Properties predicted by machine learning for possibly hypothetical materials (not simulated directly)

When the In(Cd) defect in monoclinic Cu₂CdGeTe₂S₂ (C2) is calculated with ML-r²SCAN with HSE06 band edges (remark: further charges may be stable), the donor level (+/0) above E_v is 1.01 eV.
We ran ML-r²SCAN+rVV10 with HSE06 band edges on the Co(101̄0)/1L-ZrSe₂ junction (remark: this method failed a lab check) and found that its n-type barrier height is 0.30 eV.
We ran ML-r²SCAN+rVV10 with HSE06 band edges on P312 SrGeTeO6(11-22) on Pmn21 Cu2CdGeS4(010), fit 2 and found that its valence-band edge of SrGeTeO₆ above that of Cu₂CdGeS₄ is -2.84 eV.
When ZnMn3Te2O9 (P3c1) is calculated with ML-r²SCAN+U, the hole effective mass is 7.0 mₑ.